Neural-network predictions for real and hypothetical materials (not simulated directly)

At the ML-r²SCAN+rVV10 level, a tetragonal Ir₃Si (101)/ε-ZnO₂H₂ (001) stack shows a shortest distance across of 1.75 Å.
According to ML-r2SCAN, Co5GaTi4 (P4/mmm) has a log moment slope with log volume of 1.85.
At the ML-r²SCAN+U level, ZrRa₃AsO₇ (I4mm, tetragonal) shows an estimated least direct gap of 1.28 eV.
According to ML-r2SCAN, Ba₃Ge₂ThO₉ (P3̄m1, trigonal) has an electron mass (in the ab plane) of 0.33 m_e.
According to ML-r2SCAN, Ti₂ZnCaO₆ (C2/c, monoclinic) has a strongest infrared line of 614 cm-1.
According to ML-r²SCAN+rVV10, ZnSrBaSb₂ (Cmc2₁, orthorhombic) has an estimated gap slope with log volume of 1.90 eV.
According to ML-r2SCAN, Zr₄NiSb₄Pb₄ (P4̄3m, cubic) has a cohesive energy of 4.13 eV/atom.
At the ML-HSE06 level, the (110) surface of Ag3Rh(NO4)2 (C2/m) (from the bulk band edges) shows an electron affinity of 4.00 eV.
According to ML-r²SCAN+U, Mn₇SiO₁₆ (R3̄m, rhombohedral) has a gap slope with pressure of 12 meV/GPa.
At the ML-r2SCAN level, Li4NiZn (Cm) shows a rms Fermi velocity of 6.78 ×10⁵ m/s.
According to ML-r²SCAN+rVV10 shifted to the HSE06 gap, C22H20Cl2O8 (P-1) has an efficiency of an ideal solar cell 0.5 μm thick by direct absorption of 1.9 %.
According to ML-r²SCAN+rVV10 shifted to the HSE06 gap, SnAu₂BaSe₄ (I222, orthorhombic) has an onset of direct absorption at 10 per μm of 2.70 eV.
According to ML-r²SCAN+rVV10, Ca₈AsP₅ (I4̄, tetragonal) has a resistivity times mean free path along worst axis of 31.9 ×10⁻¹⁶ Ω m².
At the ML-r²SCAN+rVV10 level, K₂P₂S₆ (Immm, orthorhombic) shows an electron mass (along c) of 0.86 m_e.
At the ML-r2SCAN level, WNbTi₂ScC₁₂ (P2/m, monoclinic) shows a colour CIELAB (L*) of 70.4.
According to ML-r²SCAN+rVV10, Be₂P₂O₆ (C2/m, monoclinic) has a mean sound speed of 4.94 km/s.
According to ML-r2SCAN, Zr2NiPd3Sn2 (P3m1) has an absorption of a small sphere in water (400 to 700 nm) of 10.2 μm²/μm³.
At the ML-r2SCAN level, Zn₃Mg₂Ca₁₀Sb₁₀ (P1, triclinic) shows a total infrared intensity of 6146 km/mol.
According to ML-r2SCAN, In₃HfTi₄ (P4/mmm, tetragonal) has a mean sound speed of 2.93 km/s.
According to ML-r2SCAN, Cs2Li2ZrZn3O7 (Pmmn) has a strongest infrared line's intensity of 1806 km/mol.
At the ML-r2SCAN level, Zr12Ta3Al16CuIr2 (P4/mmm) shows an elastic constant (C11) of 219 GPa.
According to ML-r²SCAN+rVV10, PtSnBr₆ (R3̄m, rhombohedral) has a hole mass (in the ab plane) of 2.87 m_e.
According to ML-r2SCAN, Mn₄Hf₃MgN₈ (R3̄m, rhombohedral) has an estimated band gap with spin-orbit coupling of 0.00 eV.
According to ML-r²SCAN+U, MgCoAsH5 (P-1) has a mean sound speed of 2.62 km/s.